| Formula | Space group | Method | Elastic constant (C66) [GPa] |
|---|---|---|---|
| Sr3MgGe2 | Ibam | ML-r2SCAN | 22.2 |
| Ti6MnRu5 | Immm | ML-r2SCAN | 91.3 |
| Sc2RuGa8 | P4/mmm | ML-r2SCAN | 38.7 |
| CaAgLaF6 | P42nm | ML-r2SCAN | 45.7 |
| Ba6TeS5 | C2/m | ML-r²SCAN+rVV10 | 23.8 |
| BaCaCrF7 | P21/c | ML-r²SCAN+U | 30.9 |
| Ba2Sr6Ga5FeO17 | Imma | ML-r2SCAN | 67.5 |
| Ba3In2O4Se2 | I4/mmm | ML-r2SCAN | 72.9 |
| BaLa2Bi3 | P4/mmm | ML-r2SCAN | 27.1 |
| TiPd4Zn3 | I4/mmm | ML-r2SCAN | 70.0 |
| Mg2CuAg4 | I4/mmm | ML-r2SCAN | 38.2 |
| Co2H6K3O8P | P-1 | ML-r²SCAN+rVV10 | 17.6 |
| SrAuAl2 | Cmcm | ML-r2SCAN | 29.2 |
| Y2Al3SbPd3Rh2 | Pmm2 | ML-r2SCAN | 54.9 |
| Zn2ZrO4 | Imma | ML-r2SCAN | 43.9 |
| BaMgAlSn2 | I-4m2 | ML-r2SCAN | 20.9 |
| Ba2La2Ag4RuRh | Amm2 | ML-r2SCAN | 23.2 |
| Mg5GaIn6 | Immm | ML-r2SCAN | 17.5 |
| CaYCuSe2O | C2/c | ML-r2SCAN | 34.7 |
| TiPd4Mg3 | I4mm | ML-r2SCAN | 48.3 |
| Bi3NbO7 | C2221 | ML-PBEsol | 57.4 |
| Mg3CdN6Cl2O24 | P-1 | ML-r2SCAN | 15.6 |
| BaCu4P2 | Cmmm | ML-r2SCAN | 31.5 |
| Ca5Ag10SnBi2Pd6 | I4/mcm | ML-r2SCAN | 25.1 |